Estimated by a model fitted to DFT

Within estimated r2SCAN, diffusing Cu interstitials carrying total charge 0 in SiC (3C) is found to have a long-range migration barrier of 1.39 eV.